Crystal  Space group  Functional  Remark  Result
cubic Ar(100) covered by fluorite-type PrH2(111)  -  ML-r2SCAN+rVV10  this method failed a lab check  work per unit area to separate the interface into two free surfaces 0.12 J/m2
ScIr contact on AlN(000-1)  -  ML-DFT-r2SCAN  -  interfacial energy γ 2.16 J/m2
amorphous BTbO3 gate dielectric on SiGe  -  ML-r2SCAN with hybrid band edges  a learned potential made the glass; this method failed a lab check; 4f levels left out  electron barrier height 2.76 eV
Y6Cu5  Immm  ML-DFT-r2SCAN  -  modulus of rigidity 30.0 GPa